{"formula": "strontium rhodium indium germanide Sr3RhIn3Ge2", "sg": "P-62m, no. 189", "xc": "ML-r2SCAN meta-GGA", "remark": "probably metallic, and in good metals electrons carry most of the heat", "glass limit of κ_lat [W/(m K)]": 0.546}
{"formula": "Si3W2", "sg": "I4/mmm, no. 139", "xc": "ML-r2SCAN meta-GGA", "remark": "probably metallic, and in good metals electrons carry most of the heat", "glass limit of κ_lat [W/(m K)]": 1.42}
{"formula": "CrSCl", "sg": "C2/m, no. 12", "xc": "ML-r²SCAN+rVV10", "glass limit of κ_lat [W/(m K)]": 0.753}
{"formula": "La3Si4P2Rh3Se3", "sg": "I-4m2, no. 119", "xc": "ML-r2SCAN meta-GGA", "remark": "probably metallic, and in good metals electrons carry most of the heat", "glass limit of κ_lat [W/(m K)]": 0.84}
{"formula": "LuFe", "sg": "Pm-3m", "xc": "ML-r2SCAN meta-GGA", "remark": "probably metallic, and in good metals electrons carry most of the heat", "glass limit of κ_lat [W/(m K)]": 0.509}
{"formula": "C10H12CoVO7P", "sg": "P-1, no. 2", "xc": "ML-r²SCAN+rVV10", "glass limit of κ_lat [W/(m K)]": 1.09}
{"formula": "Ba2HoIn6Ga3Ge3", "sg": "I-4m2, no. 119", "xc": "ML-r2SCAN meta-GGA", "remark": "probably metallic, and in good metals electrons carry most of the heat", "glass limit of κ_lat [W/(m K)]": 0.422}
{"formula": "Na2HgGe2Se6", "sg": "Cc", "xc": "ML-r2SCAN meta-GGA", "glass limit of κ_lat [W/(m K)]": 0.336}
{"formula": "Zr13Ti13Pt2Rh2", "sg": "P-6", "xc": "ML-r2SCAN meta-GGA", "remark": "probably metallic, and in good metals electrons carry most of the heat", "glass limit of κ_lat [W/(m K)]": 0.771}
{"formula": "TiW3In", "sg": "P4/nmm", "xc": "ML-r2SCAN meta-GGA", "remark": "probably metallic, and in good metals electrons carry most of the heat", "glass limit of κ_lat [W/(m K)]": 0.772}
{"formula": "ruthenium barium chloride RuBaCl6", "sg": "R-3, no. 148", "xc": "ML-r²SCAN+U", "glass limit of κ_lat [W/(m K)]": 0.415}
{"formula": "scandium vanadium nitride Sc2V2N3", "sg": "C2/m, no. 12", "xc": "ML-r2SCAN meta-GGA", "remark": "probably metallic, and in good metals electrons carry most of the heat", "glass limit of κ_lat [W/(m K)]": 2.13}
{"formula": "aluminum chromium iron selenide Al4CrFeSe9", "sg": "P21, no. 4", "xc": "ML-r2SCAN meta-GGA", "glass limit of κ_lat [W/(m K)]": 0.502}
{"formula": "lutetium zirconium oxide Lu2ZrO5", "sg": "C2/c, no. 15", "xc": "ML-r2SCAN meta-GGA", "glass limit of κ_lat [W/(m K)]": 1.10}
{"formula": "nickel molybdenum antimonide NiMoSb4", "sg": "Cm, no. 8", "xc": "ML-r2SCAN meta-GGA", "remark": "probably metallic, and in good metals electrons carry most of the heat", "glass limit of κ_lat [W/(m K)]": 0.720}
{"formula": "titanium manganese cobalt germanide TiMnCoGe2", "sg": "I-4m2, no. 119", "xc": "ML-r2SCAN meta-GGA", "remark": "probably metallic, and in good metals electrons carry most of the heat", "glass limit of κ_lat [W/(m K)]": 1.01}
{"formula": "Ca-Tb-Sc-Pb compound Ca4TbSc6Pb2", "sg": "Pmmm, no. 47", "xc": "ML-r2SCAN meta-GGA", "remark": "probably metallic, and in good metals electrons carry most of the heat", "glass limit of κ_lat [W/(m K)]": 0.532}
{"formula": "Al-Sn compound Al15Sn", "sg": "P-6m2, no. 187", "xc": "ML-r2SCAN meta-GGA", "remark": "probably metallic, and in good metals electrons carry most of the heat", "glass limit of κ_lat [W/(m K)]": 0.94}
{"formula": "Mn3Ni2Au", "sg": "P4/mmm", "xc": "ML-r2SCAN meta-GGA", "remark": "probably metallic, and in good metals electrons carry most of the heat", "glass limit of κ_lat [W/(m K)]": 0.96}
{"formula": "hafnium nickel phosphide Hf2Ni3P3", "sg": "Pnma, no. 62", "xc": "ML-r2SCAN meta-GGA", "remark": "probably metallic, and in good metals electrons carry most of the heat", "glass limit of κ_lat [W/(m K)]": 1.17}
{"formula": "yttrium gallium cobalt silicide YGaCoSi3", "sg": "P-3m1, no. 164", "xc": "ML-r2SCAN meta-GGA", "remark": "probably metallic, and in good metals electrons carry most of the heat", "glass limit of κ_lat [W/(m K)]": 1.14}
{"formula": "hafnium titanium oxide HfTi5O5", "sg": "C2/m, no. 12", "xc": "ML-r2SCAN meta-GGA", "remark": "probably metallic, and in good metals electrons carry most of the heat", "glass limit of κ_lat [W/(m K)]": 1.65}
{"formula": "Mn-Cu-Al compound MnCuAl2", "sg": "F-43m, no. 216", "xc": "ML-r2SCAN meta-GGA", "remark": "probably metallic, and in good metals electrons carry most of the heat", "glass limit of κ_lat [W/(m K)]": 1.22}
{"formula": "Cs3Hg2AuS4", "sg": "C2/m", "xc": "ML-r2SCAN meta-GGA", "glass limit of κ_lat [W/(m K)]": 0.257}